compound	symmetry	case	method	result
triclinic C$_{14}$H$_{11}$GdN$_2$O$_{11}$	P$\bar{1}$	-	ML-r2SCAN+rVV10	distance to the next valence band of its spin 0.043 eV
orthorhombic HfMoO$_4$ (hafnium molybdenum oxide)	P2$_1$2$_1$2$_1$	neutral vacant oxygen site	ML-r2SCAN	change of the net moment by a vacancy 0.214 μB
monoclinic Ag$_2$ZnGa$_2$S$_5$ (silver zinc gallium sulfide)	Cm	absolute temperature 300 K	ML-r2SCAN	lattice thermal diffusivity 0.93 mm²/s
orthorhombic GeMoRu$_3$Au$_3$	Cmmm	-	ML-r2SCAN	interband ε2 (1.25 eV) 42.9
triclinic Au$_4$InTe (gold indium telluride)	P$\bar{1}$	-	ML-r2SCAN	cohesive energy with spin-orbit coupling 3.16 eV/atom
AgPt2GaGe	P4/nmm	-	ML-r2SCAN	interband ε2 (0.5 eV) 62
Ti3Ni4Ga	P4/mmm	-	ML-r2SCAN	interband ε2 (1.5 eV) 12.9
trigonal Mg$_4$MnCr$_3$PdPt$_{17}$	P$\bar{3}$	-	ML-r2SCAN	interband ε2 (1.5 eV) 37.4
ZnHfCl6	R-3	-	ML-r2SCAN+U+rVV10 shifted to the HSE06 gap	birefringence at 589 nm 0.0250
monoclinic RaYAgO$_3$ (radium yttrium silver oxide)	P2$_1$/m	absolute temperature 300 K	ML-r2SCAN	lattice thermal diffusivity 1.75 mm²/s
Pm-3m ScAl3(111) on P3221 SiO2(01-11)	-	-	ML-r2SCAN+rVV10	interface dipole -1.30 eV
Ba3SrH4O4F4	P1	-	ML-r2SCAN	electronic polarisability 18.8 Å³ per formula unit
tetragonal Fe-Au compound Fe$_2$Au$_3$	I4/mmm	-	ML-r2SCAN	longitudinal sound speed 3.67 km/s
WNiIn	P4/nmm	-	ML-r2SCAN	interband ε2 (5 eV) 11.2
tetragonal La$_2$Sc$_2$BiP (lanthanum scandium bismuth phosphide)	I4mm	-	ML-r2SCAN	elastic constant (C66) 55.2 GPa
monoclinic Pu$_4$BiAs$_2$Se	P2/m	-	ML-r2SCAN+rVV10	cohesive energy with spin-orbit coupling 4.45 eV/atom
monoclinic Ti-V-Mo compound TiV$_6$Mo$_2$	C2/m	-	ML-r2SCAN	states at the Fermi level 1.19 per eV per atom
triclinic Pd$_{13}$Ge$_2$ (palladium germanide)	P$\bar{1}$	-	ML-r2SCAN	states at the Fermi level 0.704 per eV per atom
rhombohedral NaBa$_3$RuS$_6$ (sodium barium ruthenium sulfide)	R$\bar{3}$c	absolute temperature 300 K	ML-r2SCAN	lattice thermal conductivity (c) 2.26 W/(m K)
triclinic Zn$_7$(SO$_4$)$_2$(OH)$_{10}$	P$\bar{1}$	-	ML-r2SCAN	distance to the next conduction band 2.36 eV
tetragonal Ti$_2$WSi$_2$ (titanium tungsten silicide)	P4/mbm	-	ML-r2SCAN	hydrostatic bulk modulus 191 GPa
tetragonal Rb$_2$ZnSiTe$_4$	I$\bar{4}$2m	-	ML-r2SCAN+rVV10	hole mass (along c) 1.26 m_e
PtTeCl2	P21/m	-	ML-r2SCAN+rVV10 and HSE06	elastic constant (C13) 17 GPa
tetragonal AlCrMoO$_6$ (aluminum chromium molybdenum oxide)	P4$_2$nm	-	ML-r2SCAN+U	density 5.07 g/cm³